Estimated by a model fitted to DFT

MgTi2O5 (110)/Ba2OTe (001) / ML-estimated r2SCAN+rVV10 / work of separation W_sep 0.8 J m⁻²